# ML estimates for real and hypothetical materials

ML-r2SCAN meta-GGA run on Hg1 Rh1 Sr1 (space group Fdd2), (1 1 0) surface plane finished: work function Φ = 3.02 eV
ML-r²SCAN+U run on Co1 Mn1 O6 Y2 (space group R-3), Co and Mn on each other's sites, charge: 0 finished: close anti-site pair energy = 1.07 eV
ML-r²SCAN+rVV10 run on MnSnO4 (space group R3m) finished: predicted band-gap energy = 1.67 eV
ML-HSE06 hybrid DFT run on Ga4 O9 Sr3 (space group Cmm2) finished: predicted band-gap energy = 4.53 eV